Formula & Symmetry & Method & Result \\
\hline
Mg17CoO18 & P-3m1 & ML-DFT-HSE06 & electronic dielectric constant 3.04 \\
NaLiSe & Pnma, orthorhombic & ML-DFT-HSE06 & electronic dielectric constant 4.06 \\
YbCdSe2 & Cm, monoclinic & ML-HSEsol & electronic dielectric constant 7.39 \\
CoMnO4 & P2/m, monoclinic & ML-DFT-HSE06 & electronic dielectric constant 7.67 \\
Zn2Ga2O5 & R3m, rhombohedral & ML-r²SCAN0 & electronic dielectric constant 3.55 \\
BaNa2SrAg2Ge2Br12 & R3, rhombohedral & ML-DFT-r2SCAN & electronic dielectric constant 4.13 \\
YSi8O & P3_121, trigonal & ML-DFT-r2SCAN & electronic dielectric constant 11.2 \\
C7H15BrN2O & P2_1, monoclinic & ML-r²SCAN and r²SCAN+rVV10 & electronic dielectric constant 2.55 \\
Pb6WO6(BO3)2 & Cmcm, orthorhombic & ML-DFT-HSE06 & electronic dielectric constant 4.47 \\
AgCrTiS4 & P2/m, monoclinic & ML-HSEsol & electronic dielectric constant 11.2 \\
GeVF7 & P21/m & ML-DFT-HSE06 & electronic dielectric constant 2.33 \\
YWO4 & C2, monoclinic & ML-r²SCAN+U and HSE06 & electronic dielectric constant 5.02 \\
HoOCl & R-3m & ML-DFT-r2SCAN & ε∞ (r2SCAN) 3.48 \\
LiZn(SiO3)(OH) & Pmn2_1, orthorhombic & ML-DFT-r2SCAN & electronic dielectric constant 2.66 \\
Sr2MgHfS5 & Cmc2_1, orthorhombic & ML-r²SCAN and r²SCAN+rVV10 & electronic dielectric constant 5.45 \\
BiAl3(GaO3)4 & R32, rhombohedral & ML-DFT-HSE06 & electronic dielectric constant 3.96 \\